These calculated values have been blurred a little, so none is exact.

The approximate HSE data give the pairing energy (Al_{Hf}⁰ + Mg_{Hf}⁺ → (Al_{Hf}–Mg_{Hf})⁺, energy released on pairing) for the Mg_{Hf}–Al_{Hf} complex in ordered Hf0.5Zr0.5O2 (Pc, an ordered alloy) (remark: the host may rearrange around Al_Hf–Mg_Hf(+1); a lower state of Al_Hf–Mg_Hf(+1) may be missing; the host may rearrange around Mg_Hf(+1); a lower state of Mg_Hf(+1) may be missing) as 1.53 eV.
In the case of the Y_{Hf}–Ta_{Hf} complex in ferroelectric orthorhombic hafnium dioxide (remark: some electrons of Ta_Hf–Y_Hf(-3) may be the host's own), the ε(3-/-) − Ev from approximate HSE is about 5.16 eV.
Note that the approximate r²SCAN+rVV10 with HSE06 band edges VBO (film − the substrate) for tetragonal CsN3(112) on a monoclinic Li3TaO4(001) substrate is about 0.70 eV.
Turning to a (10-14) grain boundary in ruthenium doped interstitially with sulfur at position 1, the approximate r²SCAN (Ansatz, relaxing) grain boundary segregation energy per defect amounts to about -2.8 eV.
For the Te_{Sb}–Be_{Ga} complex in gallium antimonide, the approximate HSE pairing energy (neutral pair from neutral constituents, energy released on pairing) is about 1.2 eV.
According to approximate PBE0, the pairing energy (C_{O}⁺ + La_{Hf}⁻ → (C_{O}–La_{Hf})⁰, energy released on pairing) for the La_{Hf}–C_{O} complex in ferroelectric orthorhombic hafnium dioxide equals about 1.0 eV.
Applied to rhombohedral Y2C(10-14)/orthorhombic CaTiO3(001) (remark: this method failed a lab check: work of separation), approximate r²SCAN+rVV10 gives the W_sep as about 0.96 J/m².
The approximate r²SCAN number for the E_mig for 3D diffusion of cobalt-vacancy-assisted migration of cobalt-site germanium in fluorite-type cobalt disilicide (remark: In r2SCAN the search met a form with two or more host atoms on other elements' sites, 1.7 eV under the path's top) is about 3.0 eV.
Entry for a SrHfxTi1−xO3 (x = 0.5)/SrxPb1−xTiO3 (x = 0.5) heterostructure (substrate: SrHf0.5Ti0.5O3(001)): approximate dielectric-dependent hybrid with spin–orbit coupling VBO (first layer − the second layer) = about -1.19 eV.
The short answer is that the approximate r²SCAN bulk-to-interface segregation energy ΔE_seg (In0.5Ga0.5P bulk reference) for Se replacing As or P at the interface of In0.5Ga0.5P grown on GaAs(001) (1.56×10¹⁴ per cm²) is 0.0 eV.
The predicted Ec − ε(3+/4+) for the Li_{i}–C_{O} complex in beta-gallia (remark: the host may rearrange around C_O–Li_i(+3); the host may rearrange around C_O–Li_i(+4)), using approximate HSE, is about 2.54 eV.
The table lists the approximate PBE0 pairing energy (P_{Si}⁺ + H_{i}⁺ → (P_{Si}–H_{i})²⁺, energy released on pairing) for the H_{i}–P_{Si} complex in sinoite (disilicon dinitride oxide) (remark: P_Si–H_i(+2) is lower with its parts further apart) as -0.90 eV.
In the approximate HSE description of the Mn_{Ga}–Ge_{Ga} complex in gallium(III) nitride, the pairing energy (Fermi energy at mid-gap, energy released on pairing) is 0.3 eV.
The approximate HSE data give the pairing energy (Fermi level at the host's own trapped hole's level, energy released on pairing) for Ti on Hf's site next to Y on Hf's site in monoclinic HfO2 (P21/c) (remark: the host may rearrange around Ti_Hf–Y_Hf(+1); the host may rearrange around Y_Hf(+1)) as about 0.49 eV.
